Machine-learning estimates for known or invented materials (not calculations):

compound  space group  case  theory  remark  (0/−) CTL above the VBM [eV]
orthorhombic SrLiTl2InO4  Pmma  Li vacancy  ML-r²SCAN with HSE06 band edges  further charges may be stable  0.21
monoclinic Ba2CaAl2P4  C2/m  Mg replacing Al  ML-r²SCAN+rVV10 with HSE06 band edges  further charges may be stable  0.06
Bi4Ge3O12  I-43d  N on O's site  ML-r²SCAN with HSE06 band edges  further charges may be stable  1.69
Al2GeO5  Cmcm  N on O's site  ML-r²SCAN with HSE06 band edges  further charges may be stable  2.20
YAgTe2  P-421m  Cl on Te's site  ML-r²SCAN+rVV10 with HSE06 band edges  further charges may be stable  1.58
Sr2GeO4  P21/c  N on O's site  ML-r²SCAN with HSE06 band edges  further charges may be stable  2.80
Mg2Cd2TeSe3  C2  Ni on Mg's site  ML-DFT-HSE06  further charges may be stable  1.92
rhombohedral CuGaS2  R-3m  antisite Cu on the Ga sublattice  ML-r²SCAN with HSE06 band edges  further charges may be stable  0.35
InGa3P4  P-43m  Mg on Ga's site  ML-r²SCAN with HSE06 band edges  further charges may be stable  0.05
tetragonal Ca2YAgTe4  I4/mmm  Y vacancy  ML-r²SCAN+rVV10 with HSE06 band edges  further charges may be stable  0.00
orthorhombic Rb2Li14Pb3O14  Immm  Fe replacing Li  ML-r²SCAN with HSE06 band edges  further charges may be stable  3.30
tetragonal BeSnSb2  I-42d  Pr replacing Sn  ML-DFT-HSE06  further charges may be stable; 4f levels left out  0.00
monoclinic GaNbO4  C2/m  W replacing Nb  ML-DFT-HSE06  further charges may be stable  4.89
monoclinic BaCu2SiTe4  Cm  N replacing Te  ML-DFT-HSE06  further charges may be stable  0.04
monoclinic C2H7N3S  P21/c  Ni replacing S  ML-DFT-HSE06  further charges may be stable  3.23
rhombohedral ScSiSe3  R-3  Cr replacing Se  ML-DFT-HSE06  further charges may be stable  1.50